Surrogate-model predictions

formula  functional  remark  W_sep [J m-2]
bct indium(101) grown on orthorhombic Sr3Sn2O7(100)  estimated r2SCAN+rVV10  this method failed a lab check: work of separation  0.75
oP10-CrB4(001) grown on Fe2P-type palladium silicide (11-21)  estimated r2SCAN+rVV10  -  3.17
P63/mmc Os(0001) on Cmcm Fe3Al2Si4(001)  estimated r2SCAN+rVV10  -  4.37
monoclinic Ta2Se3(10-1) grown on α-Al(110)  estimated r2SCAN+rVV10  -  0.77
NaCl-type neodymium antimonide (100) grown on cubic V3Ge(100)  estimated r2SCAN+rVV10  -  2.58
A15 tungsten(110) grown on hexagonal cadmium selenide (11-20)  estimated r2SCAN+rVV10  this method failed a lab check: work of separation  2.19
cubic V3Sn(100) grown on tetragonal strontium molybdate (001)  estimated r2SCAN+rVV10  this method failed a lab check: work of separation  1.6
hexagonal tungsten mononitride (0001) grown on tetragonal tantalum phosphide (101)  estimated r2SCAN+rVV10  -  5.05
cubic MgAu(110) grown on cubic cobalt disilicide (110)  estimated r2SCAN+rVV10  -  2.27
cubic scandium monoselenide (100) grown on rhombohedral HgIn(10-14)  estimated r2SCAN+rVV10  -  0.99
face-centered cubic gold(110) grown on tetragonal copper dialuminide (101)  estimated r2SCAN+rVV10  -  2.78
tetragonal NbRu(111) grown on cubic cadmium telluride (110)  estimated r2SCAN+rVV10  this method failed a lab check: work of separation  2.03
cubic HfRu(100) grown on hexagonal magnesium(10-11)  estimated r2SCAN+rVV10  -  3.56
tetragonal cobalt distannide (100) grown on orthorhombic copper germanium telluride (101)  estimated r2SCAN+rVV10  -  0.92
tetragonal Ti5Se4(100) grown on ε-Cu15Si4(110)  estimated r2SCAN+rVV10  -  1.36
hexagonal scandium diboride (10-11) grown on L12 TmIn3(110)  estimated r2SCAN+rVV10  -  2.24
tetragonal Ta2Ni(101) grown on zircon-type NbBO4(110)  estimated r2SCAN+rVV10  this method failed a lab check: work of separation  2.65
cubic rubidium fluoride (100) grown on orthorhombic strontium hafnate (010)  estimated r2SCAN+rVV10  -  1.76
hexagonal cobalt(0001) grown on hexagonal CaAgAs(10-10)  estimated r2SCAN+rVV10  this method failed a lab check: work of separation  2.4
silicon carbide (110) (F-43m) grown on rhombohedral neodymium aluminate (11-20)  estimated r2SCAN+rVV10  -  3.01
Fm-3m Pd(100) on P-3m1 Ta2C(01-11)  estimated r2SCAN+rVV10  -  4.35
C2/m Ni3Sn4(001) on Pm-3m Ba3SnO(100)  estimated r2SCAN+rVV10  -  1.55
hexagonal aluminum diboride (10-11) grown on tetragonal V8N(100)  estimated r2SCAN+rVV10  -  5.54
body-centered cubic vanadium(100) grown on cubic thorium mononitride (100)  estimated r2SCAN+rVV10  -  2.58